Values estimated by a neural network for materials that may not exist (not simulated directly):

Crystal, Space group, Case, Method, E_sol relative to the pure solute element [eV]
Ir, Fm-3m, dilute Yb solute, ML-DFT-r2SCAN, 0.09
Sb, No. 166, dilute solid solution of tungsten, ML-r2SCAN+rVV10, 3.23